Values estimated by a neural network for known or invented materials (not first-principles results):

W3Mn2Ca18N17 [Pbam]; ML-DFT-r2SCAN; absorption of a small sphere in water (700 to 1350 nm) 5.00 μm²/μm³
AuRbTe [P6_3/mmc]; ML-r2SCAN+rVV10; absorption of a small sphere in water (700 to 1350 nm) 4.93 μm²/μm³